Estimates for ideal, clean interfaces

{"compound": "bct In(110)/tetragonal Mo₅Si₃(100) stack", "method": "ML-estimated r2SCAN+rVV10", "work of interfacial separation [J/m^2]": 2.8}
{"compound": "Pnma Pd3B(010) on Fm-3m Al(111)", "method": "ML-estimated r2SCAN+rVV10", "work of interfacial separation [J/m^2]": 3.9}
{"compound": "hexagonal LiPd(0001)/B2 PrHg(111) stack", "method": "ML-estimated r2SCAN+rVV10", "work of interfacial separation [J/m^2]": 2.5}
{"compound": "inverse perovskite K₃AuO(110)/cubic La₂Hf₂O₇(110) stack", "method": "ML-estimated r2SCAN+rVV10", "work of interfacial separation [J/m^2]": 0.9}
{"compound": "orthorhombic BaCl₂(100)/cubic ZnTe(110) stack", "method": "ML-estimated r2SCAN+rVV10", "work of interfacial separation [J/m^2]": 0.4}
{"compound": "I4/mmm PbF4(001) on Fm-3m LiI(110)", "method": "ML-estimated r2SCAN+rVV10", "work of interfacial separation [J/m^2]": 0.8}
{"compound": "cubic NdSe(100)/hexagonal WN(0001) stack", "method": "ML-estimated r2SCAN+rVV10", "work of interfacial separation [J/m^2]": 3.5}
{"compound": "body-centered cubic Ta(100)/triclinic HfZrO₄(001) [baddeleyite (001)] stack", "method": "ML-estimated r2SCAN+rVV10", "remark": "this method failed a lab check: work of separation", "work of interfacial separation [J/m^2]": 2.4}
{"compound": "cubic LaNi₂(110)/cubic Laves phase MgCu₂(110) stack", "method": "ML-estimated r2SCAN+rVV10", "work of interfacial separation [J/m^2]": 3.1}
{"compound": "P42/mnm MgTa2O6(100) on Immm Na2PtO2(010)", "method": "ML-estimated r2SCAN+rVV10", "work of interfacial separation [J/m^2]": 0.8}
{"compound": "tetragonal InBi(001)/monoclinic Y₂Si₂O₇(010) stack", "method": "ML-estimated r2SCAN+rVV10", "remark": "this method failed a lab check: work of separation", "work of interfacial separation [J/m^2]": 0.5}
{"compound": "Cmcm Hf3AlN(010) on P-3m1 Ti2O(10-10)", "method": "ML-estimated r2SCAN+rVV10", "work of interfacial separation [J/m^2]": 4}